1. Tl2Pb (P-3m1, No. 164): ML-r2SCAN shear wave velocity 0.960 km/s
2. Al2SbP (I-42d): ML-r²SCAN+rVV10 shifted to the HSE06 gap linear absorption coefficient (direct transitions, 589 nm) 0.1 per μm
3. ordered CaAlAs0.5Sb0.5 (Pmc2_1, No. 26): ML-r2SCAN ε2^inter(2 eV) 13.9
4. Y2PtAl3 (R-3m): ML-r2SCAN percentage of solar radiation absorbed by an opaque slab 38.6 %
5. CaZnO2 (Pmc2_1, No. 26): ML-r²SCAN + spin-orbit coupling valence-band spin-splitting coefficient α 0.0895 eV Å
6. ordered Mg0.5Zn0.5InIrRh (I4/mmm, No. 139): ML-r2SCAN modulus of elasticity 216 GPa
7. Na2MnO3 (Fddd, No. 70), at T = 300 K: ML-r2SCAN thermal diffusivity due to phonons 3.47 mm²/s
8. Sr2Pt4InCr3 (P-4m2, No. 115): ML-r2SCAN ε2^inter(2 eV) 16.1
9. Ca5Cu (P4/mmm, No. 123): ML-r2SCAN unscreened intraband plasma energy 4.07 eV
10. AuIn5S8 (C2): ML-r²SCAN+rVV10 minimal lattice thermal conductivity (k_min) 0.468 W m⁻¹ K⁻¹
11. (023)-oriented YAu surface (Cmcm, No. 63): ML-r2SCAN scalar surface stress ½ Tr f (positive if tensile) 0.96 N/m
12. cubic Li2S(110)/tetragonal CuInSe2(110): ML-r²SCAN+rVV10 with HSE06 band edges conduction-band offset (Li2S minus CuInSe2) 2.01 eV